Machine-learning estimates, not calculations

Calculations on the N_C-Cu_i pair in diamond with surrogate HSE06 yield a binding energy in the neutral charge state of 3.09 eV.

With ML-estimated HSE06, we obtain for the 1NN complex of Mn at a site normally held by Hf with Y substituting for Hf in monoclinic HfO2 a pair binding energy (Mn_Hf(0) + Y_Hf(-1) → Mn_Hf–Y_Hf(-1)) of 0.16 eV.

Calculations on a complex of the Al_Y substitutional defect and a single Ti atom replacing Y at nearest-neighbour separation in cubic Y2O3 with surrogate HSE06 yield a pair binding energy at total charge -1 of 0.32 eV.

With surrogate HSE06, we obtain for interstitial N adjacent to the Mn_Ga substitutional defect in beta-Ga2O3 a charge-neutral pair binding energy of 0.61 eV.

Calculations on Ba on Si's site next to interstitial H in β-Si3N4 with surrogate HSE06 (remark: shallow levels aren't counted) yield a thermodynamic -1/-3 level above the valence band of 5.02 eV.

Calculations on a complex of the Sb-on-Zn substitution and the Si-on-Zn substitution at nearest-neighbour separation in zinc-blende ZnSe in F-43m with ML-predicted HSE06 yield a stabilization energy of the pair in Sb_Zn(0) + Si_Zn(+2) → Sb_Zn–Si_Zn(+2) of 0.22 eV.

Calculations on a Se_P substitution beside F substituting for P in zinc-blende GaP in F-43m with ML-estimated HSE06 (remark: shallow levels aren't counted) yield a +3/+1 ionization level above the VBM of 0.55 eV.

With estimated HSE06, we obtain for one F atom in an interstitial position next to Ag occupying one C site in 4H-SiC in P63mc a neutral-state association energy of 2.85 eV.